ML-r2SCAN+D3 predicts that melt-quenched amorphous Si26Se74 (at.%) (remark: a learned potential made the glass) has an estimated gap without tail states of 2.2 eV.
ML-r2SCAN+D3 gives melt-quenched amorphous Si11As17Se72 (at.%) (remark: a learned potential made the glass) an estimated gap without tail states of 1.8 eV.
ML-DFT-HSE06 gives amorphous Se82Al13Ti5 oxynitride with 39% N (remark: a learned potential made the glass) an estimated bandgap with tail states of 3.0 eV.
ML-DFT-HSE06 predicts that melt-quenched amorphous Ge54Se46 (at.%) (remark: a learned potential made the glass) has an estimated gap without tail states of 1.7 eV.
ML-r2SCAN+D3 predicts that melt-quenched amorphous Ge10Si16Te15S59 (at.%) (remark: a learned potential made the glass) has an estimated gap without tail states of 1.9 eV.
ML-DFT-HSE06 predicts that melt-quenched amorphous SiO2–MgO (81 mol% SiO2, 19 mol% MgO) (remark: a learned potential made the glass) has an estimated bandgap with tail states of 5.7 eV.
ML-DFT-HSE06 predicts that melt-quenched amorphous Si0.8Ta0.2O1.3N0.53 (remark: a learned potential made the glass) has an estimated bandgap with tail states of 3.4 eV.
ML-DFT-r2SCAN gives melt-quenched amorphous (SiO2)0.726(Ta2O5)0.204(Y2O3)0.07 (remark: a learned potential made the glass) an estimated bandgap with tail states of 4.0 eV.
ML-DFT-HSE06 predicts that melt-quenched amorphous Si0.52La0.39Al0.09O0.88N0.59 (remark: a learned potential made the glass) has an estimated bandgap with tail states of 4.1 eV.
ML-DFT-r2SCAN predicts that melt-quenched amorphous SiO2–Al2O3–La2O3 (90.1 mol% SiO2, 7.1 mol% Al2O3, 2.7 mol% La2O3) (remark: a learned potential made the glass) has an estimated bandgap with tail states of 4.6 eV.
ML-DFT-HSE06 predicts that melt-quenched amorphous (Al2O3)0.437(SiO2)0.413(Ta2O5)0.151 (remark: a learned potential made the glass) has an estimated bandgap with tail states of 5.1 eV.
ML-DFT-HSE06 gives amorphous Si95Sr5 oxynitride with 29% N (remark: a learned potential made the glass) an estimated bandgap with tail states of 4.5 eV.